# Neural-network predictions for materials that may not exist

With ML-GGA-PBEsol, we obtain for Ac₃Rh₂ (R3̄) a resistivity ρ at 300 K of 150 μΩ cm.

Calculations on ErNi2As2 (P63/mmc) with ML-r2SCAN meta-GGA yield a resistivity ρ at 300 K of 30.8 μΩ cm.

With ML-r2SCAN meta-GGA, we obtain for MgCuPd (P2/m) a resistivity ρ at 300 K of 4.32 μΩ cm.

With ML-r2SCAN meta-GGA, we obtain for InB₃ (I4/mmm) a resistivity ρ at 300 K of 12.8 μΩ cm.